Estimates, from a fitted model

Columns: ML-estimated band gap energy [eV]; ML-estimated thermal conductivity k [W/(m K)]; ML-estimated linear thermal expansion coefficient [10⁻⁶/K]; ML-estimated Debye θ [kelvins]; ML-estimated average atomic volume [Å³]
cubic Rb<sub>2</sub>AgBiBr<sub>5.8</sub>I<sub>0.2</sub> [Fm-3m], 2.11 0.340 25.2 140 35.5
K<sub>2</sub>Te<sub>0.9</sub>Zr<sub>0.1</sub>Cl<sub>6</sub>, 2.44 0.62 37.6 170 28.8
Co0.9Mn0.1Cr2O4, 2.75 8.1 7.1 570 10.37
Be2WO5, 3.89 6.2 9.8 530 10.55
SnTe<sub>0.9</sub>Se<sub>0.1</sub>, 0.22 1.74 19.1 200 31.3
CuC<sub>0.99</sub>I<sub>0.02</sub>S<sub>0.99</sub>N<sub>0.98</sub>, 3.84 2.52 13.8 260 17.15
Sb2Se2.15S0.85, 1.26 0.87 19.1 180 26.3
ScCuCa<sub>0.0095</sub>F<sub>0.0005</sub>O<sub>2</sub>, 3.89 6.0 5.5 450 12.86
Rb<sub>5</sub>AuSe<sub>8</sub>, 1.53 0.475 31.3 140 33.8
RbV<sub>3</sub>S<sub>2</sub>O<sub>12</sub>, 1.82 2.35 16.6 400 13.20
ScN<sub>5</sub>Si<sub>3</sub>, 4.52 15.2 4.0 870 10.67
Cl14Rb4Se6Sr6Zn5, 3.91 0.85 23.0 210 28.5
CdSe0.99Te0.01, 1.71 5.5 3.6 180 28.1
BaNb<sub>2</sub>V<sub>2</sub>O<sub>11</sub>, 2.09 2.17 5.8 380 14.98
Ba<sub>2</sub>SiSb<sub>4</sub>S<sub>10</sub>, 2.20 0.62 16.2 210 25.9
CaRhIO<sub>5</sub>, 1.84 2.20 16.2 330 14.19